Properties predicted by machine learning (not simulated directly).

Within ML-r2SCAN, SrCa2Au3 in P4/mmm is found to have an elastic tensor component C33 of 78 GPa.